Values estimated by a neural network for known or invented materials (not first-principles results)

formula & symmetry & functional & vibrational free energy F_vib at T = 298 K [meV atom⁻¹] \\
\hline
Sr5Au2Se8 & P21 & ML-r2SCAN & -51 \\
WSnTl6S8 & F-43m & ML-r2SCAN & -60 \\
Li4Be3P3O12Cl & P-1 & ML-r2SCAN & 83 \\
Te12Pt5Rh15S4 & P4/mbm & ML-r2SCAN & -29 \\
NaAgSnTe2 & Pnnm & ML-r²SCAN+rVV10 & -71 \\
yttrium phosphate & Pnc2 & ML-r2SCAN & 67 \\
OsAg3Li2O6 & C2/m & ML-r2SCAN & 21 \\
SrSc3Sb3O12 & P21/c & ML-r²SCAN+U & 39 \\